# Surrogate-model predictions for possibly hypothetical materials (not first-principles results)

At the ML model of the study of adsorption in HSE06 (starting from r2SCAN's structures) level, the (0001) surface of Mo2Ga2Se (P63/mmc) shows an adsorption energy of CO by HSE06 of -0.72 eV.